At the ML-r²SCAN level, the (101) surface of RaC2O4·H2O (C2/m) shows an IP of 6.19 eV. According to ML-r2SCAN+rVV10, the (21$\bar{1}$) surface plane of BMo$_2$AsSe$_9$ (P2$_1$/c) has an IP of 5.28 eV. At the ML-r²SCAN level, the (102) surface plane of calcium bismuth titanium oxide CaBi$_{15}$Ti$_{12}$O$_{48}$ (P1) shows an IP of 6.06 eV. According to ML-r2SCAN+rVV10, the (115) surface plane of CsNa$_2$TlAt$_4$ (P4/mmm) has an IP of 5.17 eV. According to ML-r2SCAN+rVV10, the (010) surface plane of zirconium lutetium nitride ZrLu$_2$N$_6$ (P$\bar{1}$) has an IP of 4.06 eV. At the ML-r2SCAN+rVV10 level, the (201) surface plane of Mg$_2$AlO$_2$(BO$_3$) (Pbam) shows an IP of 5.81 eV. At the ML-r2SCAN+rVV10 level, the (10$\bar{1}$) surface plane of LiAsSe$_2$ (Pm) shows an IP of 5.19 eV. At the ML-r2SCAN+D4 level, the (10$\bar{1}$0) surface plane of HgSeS$_3$ (P3$_1$) shows an IP of 5.79 eV. At the ML-r²SCAN level, the (11-2) surface of Cd4Ni3Al5O16 (P-1) shows an IP of 5.75 eV. At the ML-r2SCAN+rVV10 level, the (110) surface of CuBS2 (I-42d) shows an IP of 5.60 eV. According to ML-r²SCAN, the (13$\bar{2}$) surface plane of strontium thallium oxide Sr$_2$Tl$_2$O$_5$ (C2/c) has an IP of 4.94 eV. According to ML-r²SCAN, the (100) surface plane of magnesium titanium oxide Mg$_2$TiO$_4$ (I4/mmm) has an IP of 6.09 eV. At the ML-r²SCAN level, the (310) surface plane of potassium barium phosphide KBaP (Pnnm) shows an IP of 2.13 eV. According to ML-r2SCAN+U, the (110) surface plane of pyrochlore Cd$_2$Ta$_2$O$_7$ has an IP of 5.95 eV. According to ML-r²SCAN, the (001) surface of Rb2Ga2P2S9 (Cm) has an IP of 5.33 eV. At the ML-r2SCAN+rVV10 level, the (1$\bar{1}$0) surface plane of Hg$_2$As$_2$O$_7$·2H$_2$O (P$\bar{1}$) shows an IP of 7.35 eV.